Properties predicted by machine learning for materials that may not exist:

We ran ML-DFT-r2SCAN on Fe4CuZnP7 [Imma] and found that its K_0 is 166 GPa.
When the (101) facet of LaMg2NbN4 [I-42m] is calculated with ML-DFT-r2SCAN, the valence band maximum below the vacuum level is 3.0 eV.
We ran ML-DFT-r2SCAN on crystalline IrMo in contact with a-Al2O3, interfacial oxygen 4.5 nm⁻² (remark: a learned potential made the glass; this method failed a lab check) and found that its WF_eff is 5.2 eV.
When Co(0001) on ZrSiO4(100) (zircon structure) is calculated with ML-r2SCAN+rVV10 with HSE06 band edges, the Schottky barrier height for electrons is 2.1 eV.
We ran ML-DFT-r2SCAN on crystalline AlW in contact with a-Al2O3 (remark: a learned potential made the glass; this method failed a lab check) and found that its WF_eff is 3.9 eV.
When the InxGa1−xAs (x = 0.5)/In0.5Al0.125Ga0.375As heterojunction grown on InP(110) is calculated with ML-HSE06+SOC (remark: this method failed a lab check), the valence band offset E_v(In0.5Ga0.5As) − E_v(In0.5Al0.125Ga0.375As) is 0.1 eV.
When the Rh (001)–matlockite-structured LaOBr (001) interface is calculated with ML-r2SCAN+rVV10 with HSE06 band edges, the Schottky barrier height for electrons is 1.7 eV.
When P on S's site in B2SO6 [C2] is calculated with ML-r2SCAN with HSE06 band edges (remark: further charges may be stable), the (0/-) defect level above the top of the valence band is 2.8 eV.
When Li3Y(CO3)3 [Ama2] is calculated with ML-DFT-r2SCAN, the ε_inf is 2.7.
When the (10-1) surface of FeBeO(PO4) [P21/c] is calculated with ML-DFT-r2SCAN, the specific surface energy is 0.8 J/m^2.
When La on c-BN(001) is calculated with ML-DFT-r2SCAN, the interfacial energy is 1.9 J/m^2.
We ran ML-DFT-r2SCAN on SrAuLiSe2S [Cmcm] and found that its ε_inf is 7.3.
We ran ML-DFT (LDA) on Y6In6CuAg2 [P6_3/mmc] and found that its K_0 is 77 GPa.
When the (111) surface of Ti4BN3 [Pm-3m] is calculated with ML-DFT-r2SCAN, the specific surface energy is 2.7 J/m^2.
We ran ML-r2SCAN+rVV10 with HSE06 band edges on R-3 CaSnO3(01-12) on R-3m B6O(10-11) and found that its valence band offset E_v(CaSnO3) − E_v(B6O) is -2.7 eV.
We ran ML-r2SCAN+rVV10 on Cs3Sc2CoSnO7 [P-1] and found that its effective mass of holes is 8 m_0.
When the (30-32) surface of ZrHf2B6 [P6/mmm] is calculated with ML-DFT-r2SCAN, the specific surface energy is 3.2 J/m^2.
When a neutral Ca vacancy (V_Ca) in Ca2Ir2Si [C2/c] (Ca-rich) is calculated with ML-DFT-r2SCAN, the E_f is 2.8 eV.
When KInW2O8 (potassium indium tungstate) [P2/c] is calculated with ML-DFT-r2SCAN, the K_0 is 85 GPa.
When Ca3ZnO4 [P6_3mc] is calculated with ML-DFT-HSE06, the predicted electronic band gap is 3.9 eV.
When the (11-20) facet of ZrMn3B2 [P6/mmm] is calculated with ML-DFT-r2SCAN, the work function φ is 3.9 eV.
We ran ML-r2SCAN+rVV10 on glassy 51.4SiO2-36.9PbO-11.7Ga2O3 (mol%) (remark: a learned potential made the glass) and found that its formation energy relative to the pure elements is -2.4 eV atom⁻¹.
We ran ML-r2SCAN+rVV10 on glassy 54Y2O3-17Nb2O5-18Al2O3-11Ta2O5 (mol%) (remark: a learned potential made the glass) and found that its elastic modulus is 114 GPa.
We ran ML-DFT-HSE06 on the (110) facet of RbNbO2F2 [Pc] (from the bulk band edges) and found that its valence band maximum below the vacuum level is 7.3 eV.
When CaTaSi2O7 [C2] is calculated with ML-r2SCAN+U, the predicted electronic band gap is 1.4 eV.
When the (010) facet of Mg5UN5 [C2/m] is calculated with ML-r2SCAN+rVV10, the valence band maximum below the vacuum level is 3.2 eV.
We ran ML-DFT-r2SCAN on BaLa2Nb2WO12 [C2/c] and found that its modulus of elasticity in shear is 36 GPa.
We ran ML-DFT-HSE06 on Li on Zn's site in ZnSn(PO4)2 [C2/c] (remark: further charges may be stable) and found that its (0/-) defect level above the top of the valence band is 0.7 eV.
When amorphous Zr47Hf25Si21Zn7 oxide is calculated with ML-r2SCAN+rVV10 (remark: a learned potential made the glass), the volumetric mass density is 5.9 g/cm^3.
When a Pnma Co2Si (001)/R-3m GaGeTe (0001) Schottky contact is calculated with ML-r2SCAN+rVV10 with HSE06 band edges (remark: this method failed a lab check), the Schottky barrier height for electrons is 0.4 eV.
We ran an ML model of the study of adsorption in HSE06+D4 (starting from r2SCAN's structures) on the (110) facet of Ru2NbGa [Fm-3m] and found that its adsorption energy ΔE_H calculated with HSE06+D4 is -0.9 eV.
When glassy In26Ga10Ge10Se54 is calculated with ML-r2SCAN+rVV10 (remark: a learned potential made the glass), the formation energy relative to the pure elements is -0.5 eV atom⁻¹.